Estimates from a network trained on simulations for known or invented materials (not first-principles results):

Task: estimate the ML-DFT (r2SCAN) result for the (2-1-12) surface of Ta6CN (space group P-31c).
Answer: work function 4.01 eV

Task: estimate the ML-DFT (r2SCAN) result for the Cd–AlGaSb2(001) interface.
Answer: interface energy 0.44 J/m²